Machine-learning estimates, not calculations

theta-Al<sub>2</sub>O<sub>3</sub>, Mg<sub>Al</sub>–Mg<sub>Al</sub> pair | surrogate HSE06 hybrid DFT (remark: shallow levels aren't counted) | transition level below conduction band (0/-1) 5.83 eV
HfO2 in Pca21, Li on Hf's site next to Lu on Hf's site | estimated HSE06 hybrid DFT | binding energy (positive if they attract) (Li_Hf(+1) + Lu_Hf(0) → Li_Hf–Lu_Hf(+1)) 1.02 eV
bixbyite In<sub>2</sub>O<sub>3</sub>, Si<sub>In</sub>–K<sub>i</sub> pair | estimated HSE06 hybrid DFT | binding energy (positive if they attract) (Si_In(+1) + K_i(+1) → Si_In–K_i(+2)) 0.1 eV
4H-SiC in P6<sub>3</sub>mc, pair made of a substitutional vanadium impurity at the silicon site and an interstitial chlorine atom | ML-predicted HSE06 hybrid DFT | binding energy (positive if they attract) (vanadium_Si(0) + Cl_i(+1) → vanadium_Si–Cl_i(+1)) 1.09 eV
wurtzite AlN in P63mc, O on N's site next to interstitial Ni | ML-predicted HSE06 hybrid DFT | binding energy (positive if they attract) (O_N(+1) + Ni_i(+2) → O_N–Ni_i(+3)) -1.62 eV
wurtzite GaN in P63mc, Be on Ga's site next to interstitial N | surrogate HSE06 hybrid DFT | binding energy (positive if they attract) (between neutral defects) 3.18 eV
tetragonal ZrO<sub>2</sub> in P4<sub>2</sub>/nmc, vacancy-assisted diffusion of substitutional scandium on zirconium sites, 5- charge state | ML-predicted HSE06 hybrid DFT | migration barrier 2.97 eV
rocksalt MgO, B<sub>Mg</sub>–Br<sub>O</sub> pair | ML-predicted HSE06 hybrid DFT | binding energy (positive if they attract) (between neutral defects) 2.62 eV
zincblende GaP in F-43m, Be<sub>Ga</sub>–H<sub>i</sub> pair | ML-predicted HSE06 hybrid DFT | binding energy (positive if they attract) (between neutral defects) 2.65 eV
tetragonal rutile SnO<sub>2</sub>, Be<sub>Sn</sub>–Si<sub>Sn</sub> pair | ML-HSE06 hybrid DFT | binding energy (positive if they attract) (Be_Sn(+1) + Si_Sn(+1) → Be_Sn–Si_Sn(+2)) 0.88 eV
beta-Si<sub>3</sub>N<sub>4</sub>, Ga<sub>Si</sub>–Zn<sub>Si</sub> pair | estimated HSE06 hybrid DFT | binding energy (positive if they attract) (Ga_Si(0) + Zn_Si(0) → Ga_Si–Zn_Si(0)) 0.39 eV
rutile TiO2 in P42/mnm, Cl on O's site next to interstitial Cu | ML-estimated HSE06 hybrid DFT (remark: shallow levels aren't counted) | transition level above valence band (+3/+2) 1.59 eV
CuAu-type In<sub>0.5</sub>Ga<sub>0.5</sub>As, Ag<sub>Ga</sub>–Cl<sub>i</sub> pair, chemically ordered alloy | surrogate HSE06 hybrid DFT | binding energy (positive if they attract) (Ag_Ga(-2) + Cl_i(+1) → Ag_Ga–Cl_i(-1)) 0.88 eV
diamond-cubic Ge in Fd-3m, Au<sub>Ge</sub>–Bi<sub>Ge</sub> pair | ML-HSE06 hybrid DFT (remark: shallow levels aren't counted) | transition level above valence band (-1/-2) 0.71 eV
zincite (ZnO), La<sub>Zn</sub>–S<sub>O</sub> pair | ML-HSE06 hybrid DFT | binding energy (positive if they attract) (between neutral defects) -0.16 eV
ordered Hf<sub>0.5</sub>Zr<sub>0.5</sub>O<sub>2</sub> in Pc, Cu<sub>Zr</sub>–Si<sub>Hf</sub> pair, chemically ordered alloy | surrogate HSE06 hybrid DFT | binding energy (positive if they attract) (Cu_Zr(-2) + Si_Hf(0) → Cu_Zr–Si_Hf(-2)) 0.71 eV